# Machine-learning estimates

When SrVSi2O6 (space group P21/c) is calculated with ML-r2SCAN+U, the Poisson ratio (ν) is 0.262.